Machine-learning estimates for real and hypothetical materials (not calculations):

formula & symmetry & theory & remark & result \\
\hline
monoclinic Sc2GaN3 & C2/c & ML-DFT (r2SCAN) & - & modulus of rigidity (G) 122 GPa \\
monoclinic Li2AlNiAu2(0 0 1) & P2/m & ML-DFT (r2SCAN) & - & WF 3.65 eV \\
rhombohedral PrHfN2(10-14) & R-3m & an ML model of the study of adsorption in HSE06+D4 (starting from r2SCAN's structures) & - & ΔE_ads of H (HSE06-D4) -0.40 eV \\
amorphous indium niobium oxide (Nb/(In+Nb) = 0.38) & - & ML-r2SCAN+rVV10 & a learned potential made the glass & formation energy -2.30 eV per atom \\
amorphous SiO2/HfO2 with an oxide layer of 75% Tl and 25% Zr & - & ML-DFT (r2SCAN) & a learned potential made the glass; this method failed a lab check; the HfO2 is largely crystalline & gate threshold voltage shift -0.977 V \\
rhombohedral Pt3BeB5 & R32 & ML-DFT (r2SCAN) & - & bulk modulus B0 234 GPa \\
film of Bi(0001) on Mg2SiO4(100) & - & ML-r2SCAN+rVV10 & this method failed a lab check & separation work 0.39 J/m2 \\
monoclinic Y2CuSi2 & C2/m & ML-hybrid DFT (HSE06) & - & estimated energy band gap 0.00 eV \\